Estimates for ideal, clean interfaces

Task: estimate the ML-predicted r2SCAN+rVV10 result for Al(001)/Sr-ended SrZrO3(101) (remark: this method failed a lab check: a work of adhesion's change between two substrates).
Answer: work of separation 1.07 J m⁻²

Q: What does ML-predicted r2SCAN+rVV10 give for a Fe(111)/SrGa4(101) stack?
A: The work of separation is 2.97 J m⁻².

Task: estimate the ML-predicted r2SCAN+rVV10 result for an Ir(110)/SmSF(001) stack (remark: this method failed a lab check: work of separation).
Answer: work of separation 2.08 J m⁻²

Q: What does ML-predicted r2SCAN+rVV10 give for a TiRu(111)/PtAl(111) stack?
A: The work of separation is 4.17 J m⁻².

Q: What does ML-predicted r2SCAN+rVV10 give for an Au(111)/TaNi3(100) stack?
A: The work of separation is 3.53 J m⁻².

Task: estimate the ML-predicted r2SCAN+rVV10 result for a Nb3B2(110)/YNiSb(110) stack (remark: this method failed a lab check: work of separation).
Answer: work of separation 3.37 J m⁻²

Task: estimate the ML-predicted r2SCAN+rVV10 result for P63/mmc PtSb(10-10) on P-6m2 WN(10-10).
Answer: work of separation 0.74 J m⁻²

Q: What does ML-predicted r2SCAN+rVV10 give for a Ni3Sn4(20-1)/Nb3B4(001) stack?
A: The work of separation is 3.6 J m⁻².

Q: What does ML-predicted r2SCAN+rVV10 give for a Sr3SnO(110)/V3S(101) stack?
A: The work of separation is 1.34 J m⁻².

Q: What does ML-predicted r2SCAN+rVV10 give for a Co2Al9(001)/Ba2PdF6(100) stack (remark: this method failed a lab check: work of separation)?
A: The work of separation is 1.44 J m⁻².

Task: estimate the ML-predicted r2SCAN+rVV10 result for Pm-3m ZrRu(110) on Fd-3m LaMg2(110).
Answer: work of separation 2.6 J m⁻²

Q: What does ML-predicted r2SCAN+rVV10 give for Mo(110)/ZnGa2O4(001) (remark: this method failed a lab check: a work of adhesion's change between two substrates)?
A: The work of separation is 1.8 J m⁻².

Task: estimate the ML-predicted r2SCAN+rVV10 result for a Ta2Ni(211)/Hf2S(0001) stack.
Answer: work of separation 4.28 J m⁻²

Q: What does ML-predicted r2SCAN+rVV10 give for an Y5Si3(10-10)/LaP(100) stack (remark: this method failed a lab check: work of separation)?
A: The work of separation is 1.7 J m⁻².

Q: What does ML-predicted r2SCAN+rVV10 give for a NdSF(001)/Sb2Se3(100) stack?
A: The work of separation is 0.33 J m⁻².

Q: What does ML-predicted r2SCAN+rVV10 give for a LaH2(110)/ZnAl2O4(110) stack (remark: this method failed a lab check: work of separation)?
A: The work of separation is 1.52 J m⁻².

Task: estimate the ML-predicted r2SCAN+rVV10 result for a Pt3Ge(101)/LiNbO2(0001) stack (remark: this method failed a lab check: work of separation).
Answer: work of separation 1.29 J m⁻²

Q: What does ML-predicted r2SCAN+rVV10 give for a cubic GaN(110)/BeF2(10-11) stack?
A: The work of separation is 1.02 J m⁻².

Q: What does ML-predicted r2SCAN+rVV10 give for a Ti2N(210)/TiRu(110) stack?
A: The work of separation is 4.02 J m⁻².

Task: estimate the ML-predicted r2SCAN+rVV10 result for an Y4C5(100)/SrF2(111) stack (remark: this method failed a lab check: work of separation).
Answer: work of separation 0.6 J m⁻²

Task: estimate the ML-predicted r2SCAN+rVV10 result for a Ta(110)/trigonal SiO2(01-11) stack (remark: this method failed a lab check: work of separation).
Answer: work of separation 2.69 J m⁻²

Task: estimate the ML-predicted r2SCAN+rVV10 result for a Ca3SiO(100)/MgF2(110) stack.
Answer: work of separation 0.81 J m⁻²

Task: estimate the ML-predicted r2SCAN+rVV10 result for an YNi2(100)/MnGa(001) stack.
Answer: work of separation 3.36 J m⁻²

Q: What does ML-predicted r2SCAN+rVV10 give for a LaSe(100)/VIr3(100) stack?
A: The work of separation is 2.71 J m⁻².